Rough figures, taken from calculations and perturbed at random

We ran approximate HSE06 hybrid DFT on a Cl_C-F_i pair in 4H-SiC (space group P63mc) and found that its association energy (Cl_C^•• + F_i′ -> (Cl_C–F_i)^•, energy released on pairing) is 1.44 eV.

When In on Ga's site next to O on As's site in zinc-blende GaAs (space group F-43m) is calculated with approximate HSE06 hybrid DFT (remark: the host may rearrange around O_As(-1)), the association energy (In_Ga^× + O_As′ -> (In_Ga–O_As)′, energy released on pairing) is 0.57 eV.

When a F_O-N_O pair in ZnO is calculated with approximate HSE06 hybrid DFT, the association energy (F_O^• + N_O^× -> (F_O–N_O)^•, energy released on pairing) is 0.06 eV.

When a N_O-Zr_Si pair in low quartz (SiO2) is calculated with approximate HSE06 hybrid DFT, the association energy (neutral defects, energy released on pairing) is 0.03 eV.